Neural-network predictions for possibly hypothetical materials (not simulated directly).

Within ML-r2SCAN, tetragonal TcCoSi₃ (space group I4mm, no. 107) is found to have an electron-phonon resistivity at 300 K of 24.1 μΩ cm. An isolated W solute atom in Rh (rhodium) was studied in ML-r2SCAN, where its solution energy E_sol (elemental solute reference) equals -1.14 eV. orthorhombic LaPtAu (space group Pmma, no. 51) was studied in ML-HSE06, where its predicted band-gap energy equals 0.00 eV. Within ML-r2SCAN+rVV10, orthorhombic La₄ZrTe₃Pt₃Rh (space group Pmn2₁, no. 31) is found to have a plasma energy ħω_p of 2.08 eV. Within ML-PBEsol, the (110) surface of Y8Cu14Ge14C (space group P-42m) is found to have a surface energy γ of 1.30 J m-2. tetragonal Hf₂Si (001) with a rhombohedral CdCN₂ (112̄0) overlayer was studied in ML-r2SCAN+rVV10 (remark: this method failed a lab check), where its work of separation W_sep equals 3.06 J m-2. Within ML-r2SCAN+rVV10 with HSE06 band edges, the shcherbinaite-structured V₂O₅ (001)/Ir (111) interface is found to have a φBn of 0.47 eV. triclinic LiH₃As₂O₇ (space group P1̄, no. 2) was studied in ML-r2SCAN, where its valence-band hole effective mass equals 13.5 m₀. melt-quenched amorphous Si₂₆.₈Ti₃.₇Al₃.₄O₆₆.₁ was studied in ML-r2SCAN (remark: a learned potential made the glass), where its predicted band gap Eg including band-tail states equals 3.47 eV. monoclinic Rb₁₂Ge₃MoCl₄F₂₀ (space group Cm, no. 8) was studied in ML-r2SCAN+U, where its predicted band-gap energy equals 3.52 eV. Within ML-r2SCAN+rVV10 with HSE06 band edges, the zircon-structured YPO₄ (100)/Au (001) interface is found to have a φBn of 4.18 eV. The H self-interstitial in tetragonal KGaH₄ (potassium gallium hydride) (space group P4₂/nmc, no. 137) was studied in ML-r2SCAN with HSE06 band edges (remark: further charges may be stable), where its acceptor ionization energy (0/1-) equals 3.77 eV. Within ML-r2SCAN, monoclinic TlAlGeS₃ (space group P2₁/m, no. 11) is found to have a predicted band-gap energy of 0.84 eV. a-HfO₂ with a CuTa overlayer was studied in ML-r2SCAN (remark: a learned potential made the glass), where its W_sep (unrelaxed) equals 1.99 J m-2. R-3m Sb(0001) on Cm B4C(010) was studied in ML-r2SCAN+rVV10 with HSE06 band edges (remark: this method failed a lab check), where its φBn equals 1.98 eV. trigonal Sb₂Te (0001) on hexagonal ZnO (101̄0) was studied in ML-r2SCAN+rVV10 with HSE06 band edges (remark: this method failed a lab check), where its φBn equals 0.43 eV. tetragonal NaBiCr₂O₈(001) (space group I4̄m2, no. 119) was studied in ML-r2SCAN, where its ionisation energy equals 7.80 eV. Within ML-r2SCAN+rVV10 with HSE06 band edges, orthorhombic Sb₂Se₃ (100)/cubic RuS₂ (100), coincidence cell 2 is found to have a band offset VBM(Sb₂Se₃) − VBM(RuS₂) of 0.27 eV. Within ML-r2SCAN with HSE06 band edges, Zr incorporated on the Sc sublattice in trigonal ScAlTeO₆ (space group P3̄1c, no. 163) (in the growth environment that most promotes this defect) (remark: further charges may be stable) is found to have a formation energy (EF = Eg/2) of 0.19 eV. Within ML-r2SCAN+rVV10, tetragonal BiGa₂Se₄ (space group P4/nnc, no. 126) (T = 300 K) is found to have a lattice thermal conductivity without isotope scattering of 3.10 W/m-K. melt-quenched amorphous gallium-antimony-tellurium-sulfur (29 at.% Ga, 11 at.% Sb, 49 at.% Te and 11 at.% S) was studied in ML-r2SCAN+D3 (remark: a learned potential made the glass), where its energy of formation (E_form) equals -0.27 eV/atom. Within ML-r2SCAN, tetragonal GdPaO₄(100) (space group I4₁/amd, no. 141) (from the bulk band edges) is found to have an ionisation energy of 6.49 eV. Within ML-r2SCAN, the (0001) surface plane of trigonal ZnRe₂O₈ (zinc perrhenate) (space group P3̄m1, no. 164) is found to have a surface energy γ of 0.09 J m-2. Within ML-r2SCAN+rVV10, melt-quenched amorphous SiC:H (6 at.% Si, 55 at.% C and 39 at.% H, mass density 2.166 g cm⁻³) (remark: a learned potential made the glass) is found to have a formation energy relative to the pure elements of 0.23 eV/atom.